Approximate values: calculated results with some random noise added.

The top of the highest hop in which the guest moves that approximate r2SCAN meta-GGA assigns to N migration by the vacancy mechanism in GaP (F-43m, zinc-blende, on P's site, paired with a vacancy of P, charge -1) is about 2.18 eV.
According to approximate r2SCAN meta-GGA, the top of the highest hop in which the guest moves for vacancy-mediated Si diffusion on the B sublattice in zinc-blende BAs (charge state -2) equals 1.33 eV.
The top of the highest hop in which the guest moves for vacancy-mediated Sn diffusion on the B sublattice in zinc-blende BAs (charge state -2) (remark: The r2SCAN search in 216 sites also met a path whose top is at only about 3.6 eV), according to approximate HSE06 hybrid DFT, is about 1.38 eV.
The entry for vacancy-mediated Mg diffusion on the Au sublattice in Au records the approximate r2SCAN meta-GGA top of the highest hop in which the guest moves as 0.15 eV.
In this work, the top of the highest hop in which the guest moves for vacancy-mediated O diffusion on the F sublattice in orthorhombic YF$_{3}$ (charge state 0) at the approximate r2SCAN meta-GGA level is 0.73 eV.
Approximate r2SCAN meta-GGA | vacancy-mediated vanadium diffusion on the Al sublattice in Al | top of the highest hop in which the guest moves | about 1.82 eV
The short answer is that the approximate r2SCAN meta-GGA top of the highest hop in which the guest moves for vacancy-mediated N diffusion on the P sublattice in GaP (charge state +1) (remark: At the lowest form or the saddle a carrier is only weakly bound, and spreads over much of the supercell) is 2.79 eV.
Based on approximate r2SCAN meta-GGA, the top of the highest hop in which the guest moves for vacancy-mediated Ge diffusion on the Si sublattice in 3C-SiC (charge state -1, unpaired electrons: 3) (remark: If the spin changes on the way, to 1 unpaired electrons, the barrier in r2SCAN could be as low as 3.52 eV; If the spin changes on the way, to 1 unpaired electrons, the barrier in HSE06 could be as low as 3.47 eV) is estimated at 3.26 eV.
Note on vacancy-mediated Zr diffusion on the Ga sublattice in GaN (charge state -2): top of the highest hop in which the guest moves with approximate r2SCAN meta-GGA is 0.9 eV.
What does approximate r2SCAN meta-GGA give for the top of the highest hop in which the guest moves of vacancy-mediated Fe diffusion on the Al sublattice in θ-Al$_{2}$O$_{3}$ (charge state -3, unpaired electrons: 5)? 1.85 eV.
For the top of the highest hop in which the guest moves for vacancy-mediated In diffusion on the Ru sublattice in Ru, the approximate r2SCAN meta-GGA value is about 0.5 eV.
Evaluating the top of the highest hop in which the guest moves for vacancy-mediated Ge diffusion on the Ir sublattice in Ir with approximate r2SCAN meta-GGA gives about 0.5 eV.
Checked the approximate r2SCAN meta-GGA top of the highest hop in which the guest moves for vacancy-mediated N diffusion on the O sublattice in bixbyite Sc$_{2}$O$_{3}$ (charge state +1) and got 0.9 eV.
The value we adopt for the approximate HSE06 hybrid DFT top of the highest hop in which the guest moves of vacancy-mediated As diffusion on the N sublattice in hexagonal BN (charge state +1) is about 4.26 eV.
According to approximate HSE06 hybrid DFT, the top of the highest hop in which the guest moves for vacancy-mediated S diffusion on the As sublattice in ordered zinc-blende GaInAs$_{2}$ (charge state +2) (remark: The search reached its limit of time before it had tried every likely hop, so a lower path is likelier than usual; The guest and the vacancy have formal charges of one sign, so they may repel, and be kept together only by the definition) equals about 2.42 eV.
Our approximate HSE06 hybrid DFT estimate of the top of the highest hop in which the guest moves for vacancy-mediated Sc diffusion on the In sublattice in bixbyite In$_{2}$O$_{3}$ (charge state -3) is 1.73 eV.
At the approximate r2SCAN meta-GGA level, the top of the highest hop in which the guest moves for vanadium migration by the vacancy mechanism in NiSi (Pnma, orthorhombic, on Ni's site, paired with a vacancy of Ni) (remark: The search reached its limit of time before it had tried every likely hop, so a lower path is likelier than usual) is about 1.22 eV.
Our approximate r2SCAN meta-GGA estimate of the top of the highest hop in which the guest moves for Sn migration by the vacancy mechanism in Ga2O3 (C2/m, β-phase, on Ga's site, paired with a vacancy of Ga, charge -2) (remark: r2SCAN's barrier changed by -0.33 eV from the smaller supercell to the larger, so it may not be converged in the cell's size) is 3.02 eV.
